These calculated values have been blurred a little, so none is exact

IGZO (InGaZnO4) (space group P2/m, No. 10), N_O-N_O, an ordered alloy by approximate HSE06 hybrid DFT (remark: N_O–N_O(+3) may not be converged) -> (2+/3+) defect level below the bottom of the conduction band 0.72 eV